Estimates from a network trained on simulations (not simulated directly)

ML-r²SCAN predicts that RuZn4 (space group I4/m) has an intraband plasma frequency of 3.72 eV.

ML-r²SCAN predicts that IrPd3Al2Bi (space group Amm2) has an intraband plasma frequency of 4.25 eV.

ML-r²SCAN gives Ca6Mg5Sn (space group Cmmm) an intraband plasma frequency of 3.77 eV.

ML-r²SCAN gives Mg₄ZnSi₈Ru₈Au₃ (space group P-4m2, #115) an intraband plasma frequency of 3.24 eV.